Estimated by a model fitted to DFT

Task: estimate the surrogate HSE06 result for the (As_Si + Mg_Si) complex in zircon (ZrSiO4) (remark: shallow levels aren't counted).
Answer: E_CBM - E(−/3−) 1.31 eV

Q: What does ML-predicted HSE06 give for the (C_O + Mo_Ce) complex in ceria (CeO2) (remark: shallow levels aren't counted)?
A: The E_CBM - E(6+/4+) is 1.75 eV.

Q: What does surrogate HSE06 give for a defect pair of a Ti dopant on a B site and a Zn dopant on a B site in cubic BN (F-43m) (remark: shallow levels aren't counted)?
A: The E_CBM - E(0/−) is 1.2 eV.

Q: What does surrogate HSE06 give for the (V_O + K_i) complex in A-type La2O3 (remark: shallow levels aren't counted)?
A: The E_CBM - E(2−/3−) is 0 eV.

Task: estimate the ML-predicted HSE06 result for the (Fe_Al + Na_i) complex in AlN (remark: shallow levels aren't counted).
Answer: E_CBM - E(+/0) 3.07 eV

Q: What does surrogate HSE06 give for the (Nb_Al + Se_O) complex in θ-Al2O3 (C2/m) (remark: shallow levels aren't counted)?
A: The E_CBM - E(2+/+) is 3.38 eV.

Task: estimate the ML-predicted HSE06 result for the (Cl_S + Cl_i) complex in 2H-MoS2 (remark: shallow levels aren't counted).
Answer: E_CBM - E(0/−) 0.07 eV

Q: What does ML-predicted HSE06 give for the (Al_Ge + Pt_Ge) complex in Ge (remark: shallow levels aren't counted)?
A: The E_CBM - E(0/−) is 0.49 eV.

Task: estimate the ML-HSE06 result for the (Fe_i + H_i) complex in bixbyite In2O3 (remark: shallow levels aren't counted).
Answer: E_CBM - E(2+/+) 0.58 eV

Q: What does ML-estimated HSE06 give for Na on Hf's site next to interstitial C in monoclinic HfO2 (P21/c) (remark: shallow levels aren't counted)?
A: The E_CBM - E(3−/5−) is 1.14 eV.

Task: estimate the ML-predicted HSE06 result for the (Si_Hf + Sr_Hf) complex in HfSiO4 (I41/amd) (remark: shallow levels aren't counted).
Answer: E_CBM - E(+/0) 6.68 eV

Q: What does ML-HSE06 give for the (Ni_Ga + Cu_i) complex in beta-Ga2O3 (C2/m) (remark: shallow levels aren't counted)?
A: The E_CBM - E(3+/2+) is 4 eV.

Task: estimate the surrogate HSE06 result for the (Ga_Ge + I_Ge) complex in zinc-blende Si0.5Ge0.5 (compositionally ordered alloy) (remark: shallow levels aren't counted).
Answer: E_CBM - E(+/0) 0.29 eV

Q: What does estimated HSE06 give for the (In_Ga + W_Ga) complex in GaN (remark: shallow levels aren't counted)?
A: The E_CBM - E(+/0) is 0.27 eV.

Q: What does surrogate HSE06 give for the (As_B + Li_i) complex in c-BAs (remark: shallow levels aren't counted)?
A: The E_CBM - E(3+/2+) is 1.63 eV.

Q: What does ML-HSE06 give for interstitial H next to interstitial O in zinc-blende ZnS (F-43m) (remark: shallow levels aren't counted)?
A: The E_CBM - E(+/−) is 2.02 eV.

Task: estimate the surrogate HSE06 result for the (Ca_Ti + Lu_Ti) complex in rutile TiO2 (remark: shallow levels aren't counted).
Answer: E_CBM - E(+/0) 3 eV

Q: What does ML-predicted HSE06 give for C on Si's site next to Pt on C's site in 3C-SiC (F-43m) (remark: shallow levels aren't counted)?
A: The E_CBM - E(3+/2+) is 2.17 eV.